Machine-learning estimates, not calculations

At the ML-predicted r²SCAN+rVV10 level, Fm-3m CeO2(110) on Fm-3m BaO(100) shows a work of separation per unit area of 0.8 J m⁻². According to ML-predicted r²SCAN+rVV10, Be(0001)/TiAl(101) has a work of separation per unit area of 3.34 J m⁻². At the ML-predicted r²SCAN+rVV10 level, Ibam Ti6Ge5(010) on Im-3m Fe(110) shows a work of separation per unit area of 3.86 J m⁻². According to ML-predicted r²SCAN+rVV10, P4/nmm PrOCl(001) on I-42m Cu2ZnGeSe4(001) has a work of separation per unit area of 0.45 J m⁻². According to ML-predicted r²SCAN+rVV10, PrHg(100)/ZnGa₂S₄(100) (remark: this method failed a lab check: work of separation) has a work of separation per unit area of 2.45 J m⁻². At the ML-predicted r²SCAN+rVV10 level, P63/mmc Ru(10-11) on P4/mbm YB4(100) shows a work of separation per unit area of 3.31 J m⁻². At the ML-predicted r²SCAN+rVV10 level, Pd₄S(001)/TcP₃(100) (remark: this method failed a lab check: work of separation) shows a work of separation per unit area of 3.05 J m⁻². According to ML-predicted r²SCAN+rVV10, YGe₃(010)/ZrOS(110) (remark: this method failed a lab check: work of separation) has a work of separation per unit area of 1.65 J m⁻². According to ML-predicted r²SCAN+rVV10, Fm-3m Cs2SnCl6(111) on P-421m BaSe3(100) has a work of separation per unit area of 0.19 J m⁻². At the ML-predicted r²SCAN+rVV10 level, HgCdTe₂(100) [zincblende (110)]/OsAl₂(110) shows a work of separation per unit area of 1.51 J m⁻². According to ML-predicted r²SCAN+rVV10, Im-3m Ta(110) on Fm-3m TiC(100) has a work of separation per unit area of 4.26 J m⁻². According to ML-predicted r²SCAN+rVV10, P63/mmc PdTe(0001) on R-3m NaN3(01-12) (remark: this method failed a lab check: work of separation) has a work of separation per unit area of 0.46 J m⁻².